| crystal | theory | remark | result |
|---|---|---|---|
| junction between SiGe (Ge content 75%) and SiGe (Ge content 43.75%), pseudomorphic on GaAs(110) | ML-HSE06 with spin–orbit coupling | this method failed a lab check | VBO (first layer − the second layer) 0.19 eV |
| amorphous As33S54Se13 | ML-HSE | a learned potential made the glass | predicted band gap E_g excluding band-tail states 2.57 eV |